Compound; Symmetry; Theory; Remark; Estimated SOC-corrected minimum direct gap [eV]
Tl2CuNbS4; Fddd; ML-HSE06 hybrid DFT; -; 2.53
Ag3GaTe3; R-3; ML-HSE06 hybrid DFT; -; 0.61
Rb2BaOsO6; R-3; ML-r2SCAN meta-GGA; -; 1.44
HfZrBiAsO4; C2/c; ML-HSE06 hybrid DFT; -; 1.02
Dy3SeBr7; P3m1; ML-HSE06 hybrid DFT; 4f levels left out; 4.02
SrCaZnSb2; Cmc21; ML-r²SCAN+rVV10; -; 0.48
Cs8AuI3Br4; R-3m; ML-r²SCAN+rVV10; -; 3.75
Ba2Ga2SiTe7; R3m; ML-HSE06 hybrid DFT; -; 0.78